Estimated by a model fitted to DFT

According to surrogate r²SCAN+rVV10, P63/mmc NiSb(0001) on I4/mmm VNi3(112) has a work of separation of 3.9 J/m². According to surrogate r²SCAN+rVV10, P4/mmm TiAlN2(001) [rock salt (100)] on I4mm BaSrTi2O6(110) [perovskite (100)] (remark: this method failed a lab check: work of separation) has a work of separation of 3.8 J/m². At the surrogate r²SCAN+rVV10 level, Fm-3m PbSe(100) on I4/m Ba2CaWO6(110) shows a work of separation of 1 J/m². According to surrogate r²SCAN+rVV10, C40-structured VSi2 (0001) covered by Na (110) (remark: this method has passed no lab check, and failed one on pairs that react) has a work of separation of 1.1 J/m². At the surrogate r²SCAN+rVV10 level, a ScAl3 (110)/NiSb (10-11) junction shows a work of separation of 3 J/m². According to surrogate r²SCAN+rVV10, Fm-3m ZrN(100) on I4/mcm Co2B(101) has a work of separation of 3.3 J/m². According to surrogate r²SCAN+rVV10, a HfGeO4 (001)/tetragonal HfO2 (001) junction has a work of separation of 3.7 J/m². According to surrogate r²SCAN+rVV10, a NaCl (100)/BaAgP (10-10) junction has a work of separation of 0.3 J/m². According to surrogate r²SCAN+rVV10, Pmmn Cu3Ge(001) on Fd-3m LuRh2(100) has a work of separation of 3.1 J/m². At the surrogate r²SCAN+rVV10 level, a Pt2B (10-10)/MoSe2 (0001) junction (remark: this method failed a lab check: work of separation) shows a work of separation of 0.9 J/m². At the surrogate r²SCAN+rVV10 level, a SrSn (010)/SrSb2O6 (11-20) junction (remark: this method failed a lab check: work of separation) shows a work of separation of 1.7 J/m². According to surrogate r²SCAN+rVV10, a Pd3S (001)/Rb2PbCl6 (111) junction (remark: this method failed a lab check: work of separation) has a work of separation of 1.4 J/m². At the surrogate r²SCAN+rVV10 level, CrB-structured NbB (010) covered by Ir (111) (remark: this method has passed no lab check, and failed one on pairs that react) shows a work of separation of 5.5 J/m². At the surrogate r²SCAN+rVV10 level, an AgScO2 (0001)/PbSb2O6 (11-20) junction shows a work of separation of 1.1 J/m². At the surrogate r²SCAN+rVV10 level, a LaS (100)/RuTe2 (100) junction (remark: this method failed a lab check: work of separation) shows a work of separation of 1.4 J/m². According to surrogate r²SCAN+rVV10, Ag(111) on Sr-ended SrZrO3(010) (orthorhombic perovskite structure) (remark: this method failed a lab check: a work of adhesion's change between two substrates) has a work of separation of 0.8 J/m².